Estimated by a model fitted to DFT

| Crystal | Symmetry | Case | Theory | Remark | Result |
|---|---|---|---|---|---|
| diamond-cubic C | - | migration of the Cl_{C}–Vac_{C} pair, charge state -1 | surrogate r²SCAN | - | migration barrier 6.75 eV |
| baddeleyite (O2Zr) | - | molybdenum on the zirconium site adjacent to sodium on the zirconium site | estimated HSE06 | shallow levels aren't counted | (2-/-) thermodynamic transition level above the valence band edge 3.41 eV |
| monoclinic Ga2O3 | - | carbon at an interstitial site adjacent to chlorine at an interstitial site | ML-HSE06 | - | E_bind ((C_{i}–Cl_{i})^- formed from C_{i}^0 + Cl_{i}^-, positive if bound) 0.8 eV |
| romarchite (OSn) | - | carbon on the tin site adjacent to sulfur on the oxygen site | estimated HSE06 | - | E_bind (Fermi energy at mid-gap, positive if bound) 0.84 eV |
| GaN | P63mc | Ag migration by the interstitial mechanism, wurtzite, charge +2 | ML-estimated r²SCAN | - | migration barrier 0.81 eV |
| zinc-blende SiGe | F-43m | interstitial Co next to interstitial Na, an ordered alloy | ML-predicted HSE06 | - | E_bind ((Co_{i}–Na_{i})^2+ formed from Co_{i}^+ + Na_{i}^+, positive if bound) -0.17 eV |
| θ-Al2O3 | - | N_{i} migration, charge state +3 | ML-estimated r²SCAN | - | migration barrier 1.74 eV |
| zinc-blende InP | F-43m | B on In's site next to Cd on In's site | surrogate HSE06 | - | E_bind (Fermi energy at mid-gap, positive if bound) 0.04 eV |